# Machine-learning estimates for real and hypothetical materials (not simulated directly)

SrMg2Ag6 (space group P6/mmm) was studied in ML-DFT-r2SCAN, where its plasma energy ħω_p equals 6.2 eV.